These calculated values have been blurred a little, so none is exact

θ-aluminum(III) oxide [C2/m, No. 12], missing Al atom next to Si on the Al site by approximate HSE (remark: the host may rearrange around Si_Al–v_Al(0)) => E_bind (> 0 is attractive) for neutral defects 4.9 eV